Formula, Space group, Theory, log-log slope of magnetic moment versus volume
Eu3As2Se8, R-3c, ML-r2SCAN+rVV10, 0.04